Estimates, from a fitted model

For each compound: ML-estimated band gap [eV]; ML-estimated high-frequency dielectric constant; ML-estimated enthalpy of formation [eV/atom]
Cs2Sn3Sb2Te10: 0.75 12 -0.40
RbMnI3: 3.39 3.9 -1.18
CrTaCsO6: 2.26 3.8 -2.37
Ti4S3O4: 0.59 9 -2.48
Cd4As3: 0.25 17 -0.11
Co3La2Ba3Te3O6: 1.16 6.2 -2.26
MnGa0.6In1.4PbS5: 2.02 6.7 -0.77
SrNa4B2O6: 5.09 2.5 -2.51
Rb2LiHoCl6: 7.26 2.7 -2.45
Cs2P2PbSe6: 1.95 5.7 -0.70
MnCa2O2Br2: 4.15 3.5 -2.62
RhNb1.9Sb0.1NO5: 1.39 7.9 -2.00
NiSbBrO2: 2.42 4.8 -1.18
Ba2As1.68Sb0.32Se5 (space group P21): 1.42 7.5 -1.15
Sn3Li2Na2S8: 2.38 5.4 -0.93
CaZrO0.07S2.93: 2.14 7.5 -2.07